# Neural-network predictions for known or invented materials

ML-r2SCAN+U+rVV10 and HSE06 gives CoCl2 [P-3m1] a static dielectric constant of 5.63. ML-HSE06 gives K3Al4Cu3SnSe8 [I-4] an estimated band gap Eg of 2.11 eV. ML-r²SCAN gives a La8In2CoNiSn12(100) slab [Pca21] a specific surface energy of 0.86 J/m2. ML-r2SCAN+rVV10 gives the Mg(0001) (P63/mmc)/Al(100) (Fm-3m) interface (remark: this method failed a lab check) a work of interfacial separation of 1.54 J/m2. ML-r²SCAN gives Mg6Ag5In [Immm] a direction-averaged coefficient of linear thermal expansion (CLTE) at room temperature of 20.5 ppm/°C. ML-r2SCAN+rVV10 gives a Cs2Ca2Se3(11-1) slab [C2/c] a specific surface energy of 0.37 J/m2. ML-r2SCAN+rVV10 predicts that Fm-3m ThN(100) on P42/mnm SnO2(101), fit 2 (remark: this method failed a lab check) has a work of interfacial separation of 3.82 J/m2. ML-r²SCAN predicts that KRh5P3 [P4/nmm] has a shear modulus μ of 41.6 GPa.